Neural-network predictions for materials that may not exist.

ML-r²SCAN+rVV10 run on Pd (111) in contact with FeB-structured TiSi (110) (remark: this method failed a lab check) finished: ideal work of separation (W_sep) = 4.11 J/m^2
ML-r²SCAN+rVV10 run on CoAl (110) in contact with rock salt-structured LiCl (110) (remark: this method failed a lab check) finished: ideal work of separation (W_sep) = 0.53 J/m^2
ML-r²SCAN+rVV10 run on Nb (110) in contact with MnP-structured PtSi (011) (remark: this method failed a lab check) finished: ideal work of separation (W_sep) = 3.72 J/m^2
ML-r²SCAN+rVV10 run on CuZn (110) in contact with antifluorite-structured Li₂O (111) (remark: this method failed a lab check) finished: ideal work of separation (W_sep) = 0.53 J/m^2